compound	symmetry	functional	plasma frequency ωp [eV]
La₆O₅Se₉Ti₃	P6₃/mmc	ML-r2SCAN+U	0.8
Bi₃Cu₂Zn₇	R3̄m	ML-r2SCAN	5.0
GaPt₄Sc₃Sr₂	P4̄m2	ML-r2SCAN	3.0
Ac₂C₆LiPt	P2₁/c	ML-r2SCAN	2.7
FeRhPt2	I4/mmm	ML-r2SCAN	5.6
Cu₉Ge₈Sb₃Si₄	P4/mmm	ML-r2SCAN	4.7
BLa₆Pd₇Ti₃	C2/c	ML-r2SCAN	1.8
Sr3CaLa16Sb20	Pmma	ML-r2SCAN+rVV10	1.7
BaCa4Ag	P4/mmm	ML-r2SCAN	2.9
Ba₂GeRh₃	R3̄m	ML-r2SCAN	4.0
MgPt₂Sc₂Y	P3̄m1	ML-r2SCAN	3.3
AuNi₂	I4₁/amd	ML-r2SCAN	5.2